# Estimates from a network trained on simulations (not calculations)

ML-HSE06 hybrid DFT gives an aluminum atom occupying a lead lattice site in monoclinic NaPbB5O9 (P21/c, #14) (remark: further charges may be stable) a transition level above valence band (0/-1) of 4.8 eV.
ML-r2SCAN with HSE06 band edges gives oxygen on the potassium site in monoclinic KCu3Zr2O6 (C2/m, #12) (remark: further charges may be stable) a transition level above valence band (0/-1) of 0.8 eV.
ML-HSE06 hybrid DFT predicts that a vacancy on the chromium sublattice in monoclinic CrPoAt (P21/m, #11) (remark: further charges may be stable) has a transition level above valence band (0/-1) of 0.3 eV.
ML-HSE06 hybrid DFT gives S on Te's site in BaTe2 (I4/mcm) (remark: further charges may be stable) a transition level above valence band (0/-1) of 1.1 eV.
ML-r2SCAN with HSE06 band edges gives an aluminum atom occupying a germanium lattice site in tetragonal ordered ZnGe0.5Si0.5P2 (I-4, #82) (remark: further charges may be stable) a transition level above valence band (0/-1) of 0.0 eV.
ML-DD-RSH-CAM predicts that an iron atom occupying a gallium lattice site in orthorhombic GaAlO3 (Pna21, #33) (remark: further charges may be stable) has a transition level above valence band (0/-1) of 4.9 eV.
ML-DD-RSH-CAM predicts that a titanium atom occupying a gallium lattice site in hexagonal GaN (P63mc, #186) (remark: further charges may be stable) has a transition level above valence band (0/-1) of 4.0 eV.
ML-HSE06 hybrid DFT gives a carbon atom occupying an arsenic lattice site in hexagonal InAs (P63mc, #186) (remark: further charges may be stable) a transition level above valence band (0/-1) of 0.0 eV.
ML-r2SCAN+rVV10 with HSE06 band edges gives an iridium atom occupying an aluminum lattice site in cubic ordered Ga0.25Al0.75Sb (P-43m, #215) (remark: further charges may be stable) a transition level above valence band (0/-1) of 0.7 eV.
ML-HSE06 hybrid DFT predicts that a silicon atom occupying an arsenic lattice site in monoclinic SrGa2As2 (P2/m, #10) (remark: further charges may be stable) has a transition level above valence band (0/-1) of 0.0 eV.
ML-r2SCAN with HSE06 band edges gives an iron atom occupying a magnesium lattice site in orthoenstatite-type MgGeO3 (remark: further charges may be stable) a transition level above valence band (0/-1) of 5.2 eV.
ML-HSE06 hybrid DFT gives nitrogen on the germanium site in orthorhombic BeGeN2 (Pna21, #33) (remark: further charges may be stable) a transition level above valence band (0/-1) of 3.0 eV.
ML-HSE06 hybrid DFT gives a cobalt atom occupying a hafnium lattice site in triclinic ordered Hf0.75Zr0.25O2 (P1, #1) (remark: further charges may be stable) a transition level above valence band (0/-1) of 0.9 eV.
ML-HSE06 hybrid DFT predicts that a vacancy on the boron sublattice in frolovite (Ca[B(OH)4]2) (remark: further charges may be stable) has a transition level above valence band (0/-1) of 2.3 eV.
ML-HSE06 hybrid DFT predicts that an aluminum atom occupying a sulfur lattice site in monoclinic Li2Y2FeS5 (C2/m, #12) (remark: further charges may be stable) has a transition level above valence band (0/-1) of 1.7 eV.
ML-HSE06 hybrid DFT gives Ga on Ge's site in Cu2ZnGeSe2S2 (Pmn21) (remark: further charges may be stable) a transition level above valence band (0/-1) of 0.1 eV.
ML-HSE06 hybrid DFT predicts that Ta on Cd's site in Cu2CdGeO4 (C2/c) (remark: further charges may be stable) has a transition level above valence band (0/-1) of 1.9 eV.
ML-HSE06 hybrid DFT predicts that an antimony atom occupying a tungsten lattice site in monoclinic WO3 (P21/c, #14) (remark: further charges may be stable) has a transition level above valence band (0/-1) of 0.8 eV.
ML-r2SCAN with HSE06 band edges gives a phosphorus atom occupying a sulfur lattice site in orthorhombic IrSbS (Pbca, #61) (remark: further charges may be stable) a transition level above valence band (0/-1) of 0.2 eV.
ML-DD-RSH-CAM gives In on Ge's site in BaGeTeO6 (P-6c2) (remark: further charges may be stable) a transition level above valence band (0/-1) of 2.7 eV.
ML-HSE06 hybrid DFT predicts that an yttrium interstitial in monoclinic LiY2IrO6 (P21/c, #14) (remark: further charges may be stable) has a transition level above valence band (0/-1) of 1.8 eV.
ML-r2SCAN with HSE06 band edges predicts that tin on the oxygen site in monoclinic Sn(SO4)2 (C2/c, #15) (remark: further charges may be stable) has a transition level above valence band (0/-1) of 3.9 eV.
ML-DD-RSH-CAM gives a lanthanum atom occupying an yttrium lattice site in tetragonal YAgMgF6 (P42nm, #102) (remark: further charges may be stable) a transition level above valence band (0/-1) of 7.1 eV.
ML-DD-RSH-CAM gives a lithium atom occupying a mercury lattice site in trigonal Mg2HgBeS4 (P312, #149) (remark: further charges may be stable) a transition level above valence band (0/-1) of 0.9 eV.
ML-DD-RSH-CAM predicts that interstitial H in MgCd4Se5 (R3m) (remark: further charges may be stable) has a transition level above valence band (0/-1) of 2.2 eV.
ML-r2SCAN with HSE06 band edges gives Sb on Cr's site in Ca2CrO4 (Pnma) (remark: further charges may be stable) a transition level above valence band (0/-1) of 2.4 eV.
ML-r2SCAN with HSE06 band edges gives a vacancy on the indium sublattice in monoclinic CuCo2InS4 (P2, #3) (remark: further charges may be stable) a transition level above valence band (0/-1) of 0.5 eV.
ML-r2SCAN+rVV10 with HSE06 band edges gives a bromine atom occupying an oxygen lattice site in alpha-BBO (BaB2O4) (remark: further charges may be stable) a transition level above valence band (0/-1) of 4.8 eV.
ML-DD-RSH-CAM gives a lithium atom occupying a calcium lattice site in monoclinic Ca2SiO4 (P21/c, #14) (remark: further charges may be stable) a transition level above valence band (0/-1) of 2.3 eV.
ML-r2SCAN+rVV10 with HSE06 band edges gives a vacancy on the beryllium sublattice in tetragonal AgBe2CoTe4 (I-42m, #121) (remark: further charges may be stable) a transition level above valence band (0/-1) of 0.2 eV.
ML-HSE06 hybrid DFT gives Al on Zn's site in Zn3In36CrN40 (Pm) (remark: further charges may be stable) a transition level above valence band (0/-1) of 1.5 eV.
ML-r2SCAN with HSE06 band edges gives F on O's site in K2SiO3 (Cmcm) (remark: further charges may be stable) a transition level above valence band (0/-1) of 5.0 eV.